At the ML-r²SCAN level, BaCu3GaTe4 (#40) (remark: without LO-TO splitting) shows a highest zone-center phonon of 212 cm⁻¹.

According to ML-r²SCAN+rVV10, Br6Cs2ErIn (#15) (remark: without LO-TO splitting) has a highest zone-center phonon of 186 cm⁻¹.

According to ML-r²SCAN, BiTaO4 (I41/a) (remark: without LO-TO splitting) has a highest zone-center phonon of 816 cm⁻¹.

According to ML-r²SCAN, AcNO2Th (#164) (remark: without LO-TO splitting) has a highest zone-center phonon of 562 cm⁻¹.

According to ML-r²SCANh, NaSr2LaTi4O12 (P-42m) (remark: without LO-TO splitting) has a highest zone-center phonon of 829 cm⁻¹.

At the ML-r²SCAN level, BeLiN (#216) (remark: without LO-TO splitting) shows a highest zone-center phonon of 763 cm⁻¹.

At the ML-r²SCAN+rVV10 level, Al4As2Se3 (#7) (remark: without LO-TO splitting) shows a highest zone-center phonon of 433 cm⁻¹.

At the ML-r²SCAN level, C13H12O4 (#4) (remark: without LO-TO splitting) shows a highest zone-center phonon of 3213 cm⁻¹.

According to ML-r²SCAN, BCeCo4 (#191) (remark: without LO-TO splitting) has a highest zone-center phonon of 592 cm⁻¹.

At the ML-r²SCAN level, LaYO3 (lanthanum yttrium oxide) (#164) (remark: without LO-TO splitting) shows a highest zone-center phonon of 560 cm⁻¹.

According to ML-r²SCAN0, As3Ge3Ir4Si3 (#78) (remark: without LO-TO splitting) has a highest zone-center phonon of 459 cm⁻¹.

At the ML-r²SCAN+U+rVV10 level, ordered CeI0.5Cl2.5 (#6) (remark: without LO-TO splitting) shows a highest zone-center phonon of 247 cm⁻¹.

At the ML-r²SCAN level, Cu5O13P3 (#11) (remark: without LO-TO splitting) shows a highest zone-center phonon of 1153 cm⁻¹.

At the ML-r²SCAN level, ZnGa2O4 (zinc gallate) (#91) (remark: without LO-TO splitting) shows a highest zone-center phonon of 703 cm⁻¹.

According to ML-r²SCAN, Cd2Na14O9 (#147) (remark: without LO-TO splitting) has a highest zone-center phonon of 477 cm⁻¹.

At the ML-r²SCAN+U level, BaMnNbSe6Sm (#1) (remark: without LO-TO splitting) shows a highest zone-center phonon of 276 cm⁻¹.

According to ML-r²SCAN, Ba2O3Sr (#71) (remark: without LO-TO splitting) has a highest zone-center phonon of 320 cm⁻¹.

At the ML-r²SCAN+rVV10 level, Bi6Mg8Pb (#148) (remark: without LO-TO splitting) shows a highest zone-center phonon of 242 cm⁻¹.

According to ML-r²SCAN+rVV10, CdIn2SiAs4 (I-42m) (remark: without LO-TO splitting) has a highest zone-center phonon of 386 cm⁻¹.

According to ML-r²SCAN, BaP2O6 (barium metaphosphate) (#9) (remark: without LO-TO splitting) has a highest zone-center phonon of 1283 cm⁻¹.

According to ML-r²SCAN+U, NaGaF4 (P21/c) (remark: without LO-TO splitting) has a highest zone-center phonon of 615 cm⁻¹.

According to ML-r²SCAN, Ag8Cd3F18Rb4 (#109) (remark: without LO-TO splitting) has a highest zone-center phonon of 426 cm⁻¹.

At the ML-r²SCANh level, TbB3O6 (terbium metaborate) (#29) (remark: without LO-TO splitting) shows a highest zone-center phonon of 1344 cm⁻¹.

At the ML-r²SCAN level, AsCs2F18Ru2Tl3 (#26) (remark: without LO-TO splitting) shows a highest zone-center phonon of 694 cm⁻¹.

According to ML-HSE, MnAlNbO6 (Pc) (remark: without LO-TO splitting) has a highest zone-center phonon of 856 cm⁻¹.

According to ML-r²SCAN, kesterite Ag2S4SiZn (remark: without LO-TO splitting) has a highest zone-center phonon of 490 cm⁻¹.

At the ML-r²SCAN level, Ga2Mg3O4 (#12) (remark: without LO-TO splitting) shows a highest zone-center phonon of 623 cm⁻¹.

At the ML-r²SCAN level, ordered K0.5Na0.5LaVO4 (#99) (remark: without LO-TO splitting) shows a highest zone-center phonon of 824 cm⁻¹.

According to ML-r²SCAN, Zr2N (Fd-3m) (remark: without LO-TO splitting) has a highest zone-center phonon of 547 cm⁻¹.

According to ML-HSEsol, As2MgSn (#122) (remark: without LO-TO splitting) has a highest zone-center phonon of 295 cm⁻¹.

At the ML-r²SCAN+rVV10 level, F2Te (#4) (remark: without LO-TO splitting) shows a highest zone-center phonon of 494 cm⁻¹.

At the ML-r²SCAN+rVV10 level, GaLiMg2Se4 (#121) (remark: without LO-TO splitting) shows a highest zone-center phonon of 337 cm⁻¹.